Estimates, from a fitted model

# ML-estimated room-temperature resistivity [μΩ cm]; ML-estimated thermal conductivity [W/(m K)]; ML-estimated enthalpy of formation [eV/atom]; ML-estimated polycrystalline bulk modulus [GPa]; ML-estimated Debye temperature θ_D [K]
HfZrTaVC4 | 108 15 -0.85 258 600
Zr3B2 | 50 23 -0.68 148 440
Ba0.98Ni0.02Co2As2 | 70 12 -0.64 69 300
NePt6Cu2 | 12.5 59 -0.10 227 250
CaAl2Pt2 | 20.2 40 -1.00 120 250
Li5Ba3O | 54 10 -0.59 13.5 180
I4/mmm La3Ni2Ga2N2.77As0.15 | 94 10 -1.08 110 280
Zr3Mn0.01Fe0.99O0.87 | 140 4.9 -1.19 148 340